# Neural-network predictions for possibly hypothetical materials

With ML-DFT-r2SCAN, we obtain for amorphous SiO2/HfO2 with an oxide layer of 75% Zr and 25% Sm (remark: a learned potential made the glass; this method failed a lab check; the HfO2 is largely crystalline) a V_th shift of -0.192 V. With ML-DFT-r2SCAN, we obtain for an amorphous SiO2–HfO2 dielectric stack whose beryllium oxide interlayer contains 10.9×10¹⁴ cations per square centimetre (remark: a learned potential made the glass; this method failed a lab check; the HfO2 is largely crystalline) a V_th shift of 0.054 V. Calculations on amorphous SiO2/HfO2 with a mixed-oxide dipole layer (75% Ba, 25% Na) with ML-DFT-r2SCAN (remark: a learned potential made the glass; this method failed a lab check; the HfO2 is largely crystalline) yield a V_th shift of -1.452 V. With ML-DFT-r2SCAN, we obtain for amorphous SiO2/HfO2 with a mixed-oxide dipole layer (75% Po, 25% Nd) (remark: a learned potential made the glass; this method failed a lab check; the HfO2 is largely crystalline) a V_th shift of -0.797 V. Calculations on amorphous SiO2/HfO2 with a mixed-oxide dipole layer (75% Y, 25% Be) with ML-DFT-r2SCAN (remark: a learned potential made the glass; this method failed a lab check; the HfO2 is largely crystalline) yield a V_th shift of -0.304 V. With ML-DFT-r2SCAN, we obtain for amorphous SiO2/HfO2 with an oxide layer of 75% Y and 25% Lu (remark: a learned potential made the glass; this method failed a lab check; the HfO2 is largely crystalline) a V_th shift of -0.348 V. Calculations on amorphous SiO2/HfO2 with a mixed-oxide dipole layer (50% Ag, 50% W) with ML-DFT-r2SCAN (remark: a learned potential made the glass; this method failed a lab check; the HfO2 is largely crystalline) yield a V_th shift of -0.679 V. With ML-DFT-r2SCAN, we obtain for amorphous SiO2/HfO2 with a mixed-oxide dipole layer (75% Th, 25% Ti) (remark: a learned potential made the glass; this method failed a lab check; the HfO2 is largely crystalline) a V_th shift of -0.299 V. With ML-DFT-r2SCAN, we obtain for amorphous SiO2/HfO2 with an oxide layer of 50% C and 50% Ti (remark: a learned potential made the glass; this method failed a lab check; the HfO2 is largely crystalline) a V_th shift of -0.274 V. With ML-DFT-r2SCAN, we obtain for a-SiO2/a-HfO2 (Be oxide layer) (remark: a learned potential made the glass; this method failed a lab check; the HfO2 is largely crystalline) a V_th shift of 0.054 V. With ML-DFT-r2SCAN, we obtain for an amorphous SiO2/HfO2 stack with an oxide layer whose cations are 50% dysprosium and 50% sodium at a combined areal density of 10.9×10¹⁴ cm⁻² (remark: a learned potential made the glass; this method failed a lab check; the HfO2 is largely crystalline) a V_th shift of -1.079 V. With ML-DFT-r2SCAN, we obtain for amorphous SiO2/HfO2 with a mixed-oxide dipole layer (75% La, 25% Ti) (remark: a learned potential made the glass; this method failed a lab check; the HfO2 is largely crystalline) a V_th shift of -0.496 V. Calculations on amorphous SiO2/HfO2 with a mixed-oxide dipole layer (75% Pr, 25% Y) with ML-DFT-r2SCAN (remark: a learned potential made the glass; this method failed a lab check; the HfO2 is largely crystalline) yield a V_th shift of -0.572 V. Calculations on amorphous SiO2/HfO2 with a mixed-oxide dipole layer (50% Eu, 50% Ge) with ML-DFT-r2SCAN (remark: a learned potential made the glass; this method failed a lab check; the HfO2 is largely crystalline) yield a V_th shift of -0.279 V. Calculations on amorphous SiO2/HfO2 with a mixed-oxide dipole layer (50% Pr, 50% Li) with ML-DFT-r2SCAN (remark: a learned potential made the glass; this method failed a lab check; the HfO2 is largely crystalline) yield a V_th shift of -0.770 V. Calculations on amorphous SiO2/HfO2 with a mixed-oxide dipole layer (50% Li, 50% Rb) with ML-DFT-r2SCAN (remark: a learned potential made the glass; this method failed a lab check; the HfO2 is largely crystalline) yield a V_th shift of -1.609 V. With ML-DFT-r2SCAN, we obtain for amorphous SiO2/HfO2 with a mixed-oxide dipole layer (75% Po, 25% Mg) (remark: a learned potential made the glass; this method failed a lab check; the HfO2 is largely crystalline) a V_th shift of -0.782 V. Calculations on an amorphous SiO2/HfO2 stack with an oxide layer whose cations are 50% technetium and 50% tin at a combined areal density of 3.6×10¹⁴ cm⁻² with ML-DFT-r2SCAN (remark: a learned potential made the glass; this method failed a lab check; the HfO2 is largely crystalline) yield a V_th shift of -0.101 V. Calculations on a-SiO2/a-HfO2 (Ag oxide layer) with ML-DFT-r2SCAN (remark: a learned potential made the glass; this method failed a lab check; the HfO2 is largely crystalline) yield a V_th shift of -0.945 V. Calculations on an amorphous SiO2–HfO2 dielectric stack whose thorium oxide interlayer contains 10.9×10¹⁴ cations per square centimetre with ML-DFT-r2SCAN (remark: a learned potential made the glass; this method failed a lab check; the HfO2 is largely crystalline) yield a V_th shift of -0.413 V. Calculations on amorphous SiO2/HfO2 with a mixed-oxide dipole layer (50% B, 50% Sn) with ML-DFT-r2SCAN (remark: a learned potential made the glass; this method failed a lab check; the HfO2 is largely crystalline) yield a V_th shift of -0.084 V. Calculations on amorphous SiO2/HfO2 with a mixed-oxide dipole layer (75% Te, 25% Yb) with ML-DFT-r2SCAN (remark: a learned potential made the glass; this method failed a lab check; the HfO2 is largely crystalline) yield a V_th shift of -0.680 V. Calculations on amorphous SiO2/HfO2 with a mixed-oxide dipole layer (75% Sr, 25% Sc) with ML-DFT-r2SCAN (remark: a learned potential made the glass; this method failed a lab check; the HfO2 is largely crystalline) yield a V_th shift of -0.958 V. With ML-DFT-r2SCAN, we obtain for amorphous SiO2/HfO2 with a mixed-oxide dipole layer (75% Y, 25% W) (remark: a learned potential made the glass; this method failed a lab check; the HfO2 is largely crystalline) a V_th shift of -0.298 V.